Compound; Space group; Case; Functional; Total magnetic moment change ΔM [Bohr magnetons]
ordered InSb0.5P0.5; R3m, no. 160; neutral vacant phosphorus site (Va_P), μ_P at the P-rich limit; ML-r2SCAN+rVV10; 0.67
A-site-ordered perovskite calcium copper titanate; -; neutral vacant calcium site (Va_Ca), μ_Ca at the Ca-rich limit; ML-r²SCAN; 2.18